Surrogate-model predictions

We ran estimated HSE on the Re–Sn complex (Re_Hf–Sn_Hf) in ferroelectric orthorhombic HfO2 and found that its binding energy (positive if they attract) (between neutral defects) is 0.06 eV.
When the Cl–Zr complex (Cl_O–Zr_Sc) in bixbyite Sc2O3 is calculated with surrogate HSE, the binding energy (positive if they attract) (Cl_O(0) + Zr_Sc(-1) → Cl_O–Zr_Sc(-1)) is 0.73 eV.
When the Si–Cu complex (Si_O–Cu_i) in theta-Al2O3 is calculated with ML-predicted HSE, the binding energy (positive if they attract) (Si_O(+4) + Cu_i(+2) → Si_O–Cu_i(+6)) is -2.27 eV.
When C on N's site next to interstitial Ni in h-BN (P63/mmc) is calculated with ML-HSE, the binding energy (positive if they attract) (between neutral defects) is 2.43 eV.
We ran estimated HSE on the Ag–As complex (Ag_C–As_C) in C (Fd-3m) and found that its binding energy (positive if they attract) (Fermi level at the valence band's top) is 0.47 eV.
We ran ML-predicted HSE on the In–C complex (In_Ga–C_i) in GaN and found that its binding energy (positive if they attract) (In_Ga(0) + C_i(-1) → In_Ga–C_i(-1)) is 0.07 eV.
When the K–Sn complex (K_In–Sn_In) in c-In2O3 is calculated with estimated HSE, the binding energy (positive if they attract) (K_In(-1) + Sn_In(+1) → K_In–Sn_In(0)) is 0.65 eV.
We ran surrogate HSE on the Mg–Na complex (Mg_Si–Na_Si) in beta-Si3N4 and found that its binding energy (positive if they attract) (Mg_Si(-2) + Na_Si(-2) → Mg_Si–Na_Si(-4)) is -1.35 eV.